Estimates, from a fitted model

# ML-estimated shear modulus [GPa]
BaSe0.35O0.65 = 25.5
Li0.7Pd0.3 = 18.3
Ge2Ru = 92
Li2MgZrNi2 = 29.5
Sr7La6In6Ge2O29 = 54
Ba0.92Ni4Sb3.67Sn8.33 = 39.9
KCaH3 = 20.0
B2Ni = 115
Mo5GeP2 = 112
Mn3Co7 = 74
Fe0.98Co0.02O2 = 65
MnS6 = 10.4
Mg1.25Be0.75Si0.79Sn0.2As0.01 = 57
CrCoAs = 67
CaNd2Al2S7 = 32.2
Ag2PbC = 19.3